# Values estimated by a neural network for real and hypothetical materials

Task: estimate the ML-HSE06 hybrid DFT result for the Y3FeO7 (001) surface in Cmcm (from the bulk band edges).
Answer: ionization potential 6.5 eV

Q: What does ML-HSE06 hybrid DFT give for RuNi3Al12 in Amm2?
A: The E_f is -0.5 eV/atom.

Task: estimate the ML-r2SCAN meta-GGA result for Ho2SbO2 in I4/mmm.
Answer: E_f -3.0 eV/atom

Q: What does ML-r2SCAN+rVV10 with HSE06 band edges give for the rutile-type CoF2 (100)/cubic ZnS (110) interface?
A: The valence band offset ΔEv (positive if lower in ZnS) is -1.1 eV.

Task: estimate the ML model of a dielectric-dependent hybrid + SOC result for the Ba0.5Sr0.5Ti0.5Ge0.5O3/SrGeO3 heterojunction on Na0.5Ag0.5SbO3(001) (remark: this method failed a lab check).
Answer: conduction band offset ΔEc (positive if lower in Ba0.5Sr0.5Ti0.5Ge0.5O3) -2.4 eV

Q: What does ML-r2SCAN meta-GGA give for the (010) surface of La2Sn2Se7 in P-1?
A: The ionization potential is 5.9 eV.

Q: What does ML-r2SCAN+rVV10 with HSE06 band edges give for the tetragonal MgF2 (101)/orthorhombic PbCl2 (101) interface?
A: The valence band offset ΔEv (positive if lower in PbCl2) is -2.7 eV.

Task: estimate the ML-r2SCAN meta-GGA result for an amorphous SiO2/HfO2 stack with an oxide layer whose cations are 75% thallium and 25% molybdenum (remark: a learned potential made the glass; this method failed a lab check; the HfO2 is largely crystalline).
Answer: gate threshold voltage shift -1.00 V